Values estimated by a neural network for real and hypothetical materials (not calculations):

[ML-r²SCAN] rhombohedral ScAgSe2 in R-3m: incompressibility = 64 GPa